Compound	Space group	System	Method	Remark	Result
SnCF8	P-421m	(100) surface	ML-DFT (r2SCAN)	-	IP 10.27 eV
LuGa₂₄Al₇N₃₂	P1	(111̄) surface plane	ML-DFT (r2SCAN)	-	IP 5.55 eV
NaLaS₂	R3̄m	-	ML-DFT (r2SCAN)	-	optical dielectric constant 4.74
La₄GeSbH₂	I4₁/amd	-	ML-r2SCAN+rVV10	-	shear modulus 31.7 GPa
Sc₂Zr₂O₇/InP heterojunction	-	-	ML-r2SCAN with hybrid band edges	a learned potential made the glass; this method failed a lab check	conduction band offset (Sc₂Zr₂O₇ minus InP) 2.33 eV
1L-MoSSe (S side down) contacted by Mo(100)	-	-	ML-r2SCAN+rVV10	-	ideal work of separation (unrelaxed) 2.81 J/m²
RaLu₂O₄	Fd3̄m	-	ML-hybrid DFT (HSE06)	-	optical dielectric constant 3.62
Ti₃Cr₂CoSe₄S	P4̄m2	-	ML-DFT (r2SCAN)	without LO-TO splitting	highest optical phonon frequency at Γ 343 cm⁻¹